Surrogate-model predictions

With estimated r2SCAN+rVV10, we obtain for hexagonal Cr2AlC(0001)/cubic V3Ge(100) a work of separation of 5.2 J/m².
Calculations on hexagonal SrP(10-10)/cubic Ca3BiN(110) with estimated r2SCAN+rVV10 yield a work of separation of 0.89 J/m².
With estimated r2SCAN+rVV10, we obtain for I-4 Zr3Te(100) on Fd-3m Fe3O4(100) a work of separation of 2.74 J/m².
With estimated r2SCAN+rVV10, we obtain for hexagonal MoN(10-10)/cubic SrO(100) (remark: this method failed a lab check: work of separation) a work of separation of 0.83 J/m².